A fitted model's guesses for possibly hypothetical materials (not simulated directly)

compound; theory; remark; n-type Schottky barrier height [eV]
HfW2 on SiGe(110); ML-r²SCAN with HSE06 band edges; this method failed a lab check; 0.5
Ge (110) covered by YRh2; ML-r²SCAN with HSE06 band edges; this method failed a lab check; 0.5
In2AsP (110) covered by MoNi4; ML-r²SCAN with HSE06 band edges; this method failed a lab check; -0.1
Ti3Sb on AlSb(001); ML-r²SCAN with HSE06 band edges; this method failed a lab check; 1.0
GaAs (110) covered by ScPt3; ML-r²SCAN with HSE06 band edges; this method failed a lab check; 0.6
N-terminated diamond (001) covered by YRh; ML-r²SCAN with HSE06 band edges; this method failed a lab check; 3.5
ZnO (10-10) covered by CoGa; ML-r²SCAN with HSE06 band edges; this method failed a lab check; -0.1
InGaAs2 (001) covered by Ta2Si; ML-r²SCAN with HSE06 band edges; this method failed a lab check; -0.1
Si (111) covered by Mg3La, with Ti segregated at the interface; ML-r²SCAN with HSE06 band edges; this method failed a lab check; 0.3
AlGaN2 (10-10) covered by RuAl; ML-r²SCAN with HSE06 band edges; this method failed a lab check; 2.1
Si (110) covered by V3Rh, with As segregated at the interface; ML-r²SCAN with HSE06 band edges; this method failed a lab check; 0.5
O-terminated diamond (001) covered by YB2; ML-r²SCAN with HSE06 band edges; this method failed a lab check; 3.7
CdS (0001) covered by V3Pd; ML-r²SCAN with HSE06 band edges; this method failed a lab check; -0.2
3C-SiC (001) covered by TiIr; ML-r²SCAN with HSE06 band edges; this method failed a lab check; 0.5
Ge (001) covered by MoAl5; ML-r²SCAN with HSE06 band edges; this method failed a lab check; 0.5
Si (110) covered by TiTe; ML-r²SCAN with HSE06 band edges; this method failed a lab check; 0.4